Surrogate-model predictions

Ca(111) on Si3N4(0001) (β-silicon nitride structure) / ML-r²SCAN+rVV10 (remark: this method failed its lab check) / ideal work of separation: 2.42 J/m^2
ScPt(110)/Co₂MnGa(100) interface / ML-r²SCAN+rVV10 / ideal work of separation: 3.6 J/m^2
Sr(101̄0)/Na(110) interface / ML-r²SCAN+rVV10 / ideal work of separation: 0.54 J/m^2
FeSn(202̄1)/TaB₂(101̄1) interface / ML-r²SCAN+rVV10 / ideal work of separation: 2.39 J/m^2